These calculated values have been blurred a little, so none is exact

θ-Al2O3, substitutional Si on the Al site immediately neighbouring the Si_Al substitutional defect by approximate HSE06 -> binding energy for E_F pinned at mid-gap -0.52 eV
beta-Ga2O3 in C2/m, one In atom in place of a host Ga atom with F substituting for O as its nearest neighbour by approximate HSE06 -> binding energy for E_F pinned at the conduction band's bottom 0.12 eV
zinc-blende AlAs, vacancy on the As site next to a H_i interstitial by approximate HSE06 -> neutral binding energy 2.69 eV
wurtzite ZnO in P63mc, Cl on the O site paired with substitutional Cu on the Zn sublattice by approximate HSE06 -> binding energy of the neutral pair 1.19 eV